Surrogate-model predictions

orthorhombic Si2N2O, first-neighbour pair formed by a single Al atom replacing Si and a single Ca atom replacing Si
functional: ML-predicted HSE06
pair binding energy at total charge +1: 1.07 eV

zinc-blende ZnSe, nearest-neighbor pair of fluorine in place of one selenium atom and arsenic on the zinc site
functional: ML-predicted HSE06
energy gain upon As_Zn(-1) + F_Se(+1) → As_Zn–F_Se(0): 1.45 eV

zinc-blende SiGe in F-43m, C on Si's site next to Sn on Si's site, an ordered alloy
functional: ML-HSE06
binding energy (positive if they attract) (between neutral defects): 0.15 eV

Si-I, Cl on Si's site next to interstitial O
functional: estimated HSE06
charge-conserving binding energy for Cl_Si(0) + O_i(0) → Cl_Si–O_i(0): 0.81 eV

HfZrO4 in Pc, nearest-neighbour pair of Sr occupying one Hf site and C at a site normally held by Zr, an ordered alloy
functional: estimated HSE06
fixed-charge binding energy for C_Zr(+1) + Sr_Hf(0) → C_Zr–Sr_Hf(+1): 1.78 eV

wurtzite ZnO, Cr_i defect adjacent to substitutional S on the O site
functional: ML-predicted HSE06
energy released by the reaction S_O(0) + Cr_i(+3) → S_O–Cr_i(+3): 0.1 eV

zinc-blende BAs, vacancy of B next to interstitial Na
functional: ML-HSE06
binding energy of the neutral pair: 2.48 eV

cubic Y2O3 in Ia-3, Mn substituting for Y and a single Zr atom replacing Y side by side
functional: surrogate HSE06
association energy for Mn_Y(0) + Zr_Y(+1) → Mn_Y–Zr_Y(+1): 0.22 eV

wurtzite AlN in P63mc, As_N substitutional defect as a nearest neighbour of an extra K atom between lattice sites
functional: estimated HSE06
reaction energy gain for As_N(+1) + K_i(+1) → As_N–K_i(+2): -0.24 eV

MgO in Fm-3m, complex of In at a Mg site and interstitial Cu
functional: estimated HSE06
binding energy, neutral complex from neutral partners: 1.35 eV

alpha-quartz GeO2 in P3121, nearest-neighbor pair of a lithium atom at an interstitial site and silicon in place of one germanium atom
functional: surrogate HSE06
binding energy for all-neutral constituents: 0.06 eV

monoclinic ZrO2, nearest-neighbour pair of Ge occupying one Zr site and Ba at a site normally held by Zr
functional: ML-HSE06
equilibrium binding energy at the host's own trapped hole's level: 0.84 eV